Values estimated by a neural network for known or invented materials

Calculations on amorphous Hf51Ta23Ti16Zr10 oxide with ML-r2SCAN+rVV10 (remark: a learned potential made the glass) yield a Young's modulus of 130 GPa.
Calculations on amorphous In0.51Sn0.34Ge0.15Ox with ML-r2SCAN+rVV10 (remark: a learned potential made the glass) yield a Young's modulus of 109 GPa.
Calculations on Fe–Co–B glass (44 at.% Fe, 41 at.% Co and 15 at.% B) with ML-r2SCAN (remark: a learned potential made the glass; the modulus is about 15% above a fully relaxed glass's) yield a Young's modulus of 169 GPa.
Calculations on Hf–Cu glass (88 at.% Hf and 12 at.% Cu, mass density 2.479 g cm⁻³) with ML-r2SCAN+rVV10 (remark: a learned potential made the glass) yield a Young's modulus of 96 GPa.
Calculations on amorphous C4H (mass density 2.170 g cm⁻³) with ML-r2SCAN+rVV10 (remark: a learned potential made the glass) yield a Young's modulus of 240 GPa.
With ML-r2SCAN+rVV10, we obtain for amorphous Si33Zr30Ta24Hf13 oxide (remark: a learned potential made the glass) a Young's modulus of 91 GPa.
Calculations on amorphous Al0.65Hf0.3La0.05Ox with ML-r2SCAN+rVV10 (remark: a learned potential made the glass) yield a Young's modulus of 146 GPa.
Calculations on amorphous Co65Ta23Cu12 with ML-r2SCAN (remark: a learned potential made the glass; the modulus is about 15% above a fully relaxed glass's) yield a Young's modulus of 160 GPa.